Estimated by a model fitted to DFT

estimated r2SCAN+rVV10 run on tetragonal Cu₂HgSiTe₄(001) covered by tetragonal Pt₂Si(100) (remark: this method failed a lab check: work of separation) finished: work of separation W_sep = 1.16 J m⁻²
estimated r2SCAN+rVV10 run on orthorhombic BaPdS₂(110) covered by orthorhombic Pt₂Ge₃(100) (remark: this method failed a lab check: work of separation) finished: work of separation W_sep = 1.13 J m⁻²
estimated r2SCAN+rVV10 run on cubic GaSb(111)B covered by hexagonal YGa₂(0001) (remark: this method failed a lab check: work of separation) finished: work of separation W_sep = 2.54 J m⁻²
estimated r2SCAN+rVV10 run on Pm-3m BaMoO3(100) on Pnma FeB(110) finished: work of separation W_sep = 2.78 J m⁻²
estimated r2SCAN+rVV10 run on C2/m MnPS3(001) on P63/mmc MoSe2(0001) finished: work of separation W_sep = 0.31 J m⁻²
estimated r2SCAN+rVV10 run on orthorhombic Ca₂GeO₄(010) covered by tetragonal Ti₅Te₄(100) (remark: this method failed a lab check: work of separation) finished: work of separation W_sep = 0.74 J m⁻²
estimated r2SCAN+rVV10 run on I4/mmm TaNi2(001) on Pm-3m TlBr(100) (remark: this method failed a lab check: work of separation) finished: work of separation W_sep = 0.82 J m⁻²
estimated r2SCAN+rVV10 run on tetragonal Sr₃Ti₂O₇(001) covered by cubic Co₂MnSi(110) (remark: this method failed a lab check: work of separation) finished: work of separation W_sep = 0.88 J m⁻²
estimated r2SCAN+rVV10 run on tetragonal BaHBr(001) covered by cubic BaF₂(110) finished: work of separation W_sep = 0.27 J m⁻²
estimated r2SCAN+rVV10 run on Pm-3m HfRu(110) on I41/a ZrGeO4(112) (remark: this method failed a lab check: work of separation) finished: work of separation W_sep = 3.43 J m⁻²
estimated r2SCAN+rVV10 run on cubic HfO₂(111) covered by orthorhombic WTe₂(001) (remark: this method failed a lab check: work of separation) finished: work of separation W_sep = 0.43 J m⁻²
estimated r2SCAN+rVV10 run on cubic CaF₂(111) covered by tetragonal CuAl₂(101) (remark: this method failed a lab check: work of separation) finished: work of separation W_sep = 0.38 J m⁻²